Learned estimates of DFT results for real and hypothetical materials

We ran ML-r2SCAN+rVV10 on PdCs2Se2 in Pbam, No. 55 and found that its transverse speed of sound is 1.58 km/s.
When Ga2Ni9Ti in P4/mmm, No. 123 is calculated with ML-r2SCAN, the transverse speed of sound is 3.31 km/s.
We ran ML-r2SCAN on AuGa3Ca2 in R-3m, No. 166 and found that its transverse speed of sound is 2.42 km/s.
We ran ML-r2SCAN on Ga7Ni2Sc3 in Cmmm, No. 65 and found that its transverse speed of sound is 2.94 km/s.
We ran ML-r2SCAN on Rh4Pt9Co6Mn3 in I4/mmm, No. 139 and found that its transverse speed of sound is 2.59 km/s.
When Y4C2BiSb in P-6m2, No. 187 is calculated with ML-r2SCAN, the transverse speed of sound is 2.64 km/s.
When Al5AgNiLa in Imm2, No. 44 is calculated with ML-r2SCAN, the transverse speed of sound is 3.41 km/s.
We ran ML-r2SCAN on Ti2ReGe2Os in P422, No. 89 and found that its transverse speed of sound is 2.89 km/s.
When Ni5Si3 in Cmmm, No. 65 is calculated with ML-r2SCAN, the transverse speed of sound is 3.06 km/s.
We ran ML-r2SCAN on Hf5Ge2Sb2 in Cmce, No. 64 and found that its transverse speed of sound is 2.06 km/s.
When Y4PrSr in F-43m, No. 216 is calculated with ML-r2SCAN, the transverse speed of sound is 2.13 km/s.
When PdSr2F6 in Cmce, No. 64 is calculated with ML-r2SCAN, the transverse speed of sound is 2.44 km/s.
When Sn3ZnNb12 in Pmmm, No. 47 is calculated with ML-r2SCAN, the transverse speed of sound is 2.12 km/s.
We ran ML-r2SCAN+U on BaCr3(BS3)4 in R32 and found that its transverse speed of sound is 2.89 km/s.
When VTl2Cl3F in Immm, No. 71 is calculated with ML-r2SCAN+U, the transverse speed of sound is 1.53 km/s.
We ran ML-r2SCAN on IrRu5 in Cm, No. 8 and found that its transverse speed of sound is 3.80 km/s.
We ran ML-r2SCAN on V2Ca2C3 in C2/m, No. 12 and found that its transverse speed of sound is 4.21 km/s.
We ran ML-r2SCAN on ordered Zr0.5Hf0.5Sc2 in Amm2, No. 38 and found that its transverse speed of sound is 2.84 km/s.
We ran ML-r2SCAN+U on AlMn6TaCa13O29 in P-1, No. 2 and found that its transverse speed of sound is 4.71 km/s.
When Gd3SbO in Pm-3m, No. 221 is calculated with ML-r2SCAN, the transverse speed of sound is 2.00 km/s.
When Be3Zn4Ge3O12S in P-43n, No. 218 is calculated with ML-r2SCAN, the transverse speed of sound is 3.43 km/s.
When MnZn2Cd2Te2Se2S in Pc is calculated with ML-r2SCAN, the transverse speed of sound is 1.88 km/s.
When Y3Ni2Ga4 in P-6 is calculated with ML-r2SCAN, the transverse speed of sound is 2.78 km/s.
When Nd2LiSbO6 in P21/c, No. 14 is calculated with ML-r2SCAN, the transverse speed of sound is 2.98 km/s.
We ran ML-r2SCAN+rVV10 on ZnBaAs2 in Cmcm, No. 63 and found that its transverse speed of sound is 2.29 km/s.
When MgNi4Zn in R3 is calculated with ML-r2SCAN, the transverse speed of sound is 2.98 km/s.
When C4H12Mg2F4N2O4 in C2/c, No. 15 is calculated with ML-r2SCAN+rVV10, the transverse speed of sound is 3.02 km/s.
We ran ML-r2SCAN on La5OW4 in Immm, No. 71 and found that its transverse speed of sound is 1.82 km/s.
When Au5NiCa in I-4m2, No. 119 is calculated with ML-r2SCAN, the transverse speed of sound is 1.41 km/s.
We ran ML-r2SCAN on ordered Al0.5Ga0.5Cu2F6 in I212121, No. 24 and found that its transverse speed of sound is 2.42 km/s.
We ran ML-r2SCAN+rVV10 on C6H4MnNO2 in P21/c, No. 14 and found that its transverse speed of sound is 1.83 km/s.
When C20H18N8NiS4 in P-1 is calculated with ML-r2SCAN, the transverse speed of sound is 1.82 km/s.